Learned estimates of DFT results for materials that may not exist (not first-principles results):

Task: estimate the ML-r2SCAN with HSE06's shift result for amorphous GePTeSe (atomic ratio Ge:P:Te:Se = 35:15:27:23) (remark: a learned potential made the glass; this method failed a lab check).
Answer: estimated Tauc gap 0.6 eV

Q: What does ML-r2SCAN with HSE06's shift give for amorphous Al–Hf–Zr–O (19.8 at.% Al, 12.8 at.% Hf, 4 at.% Zr and 63.4 at.% O) (remark: a learned potential made the glass; this method failed a lab check)?
A: The estimated Tauc gap is 5.6 eV.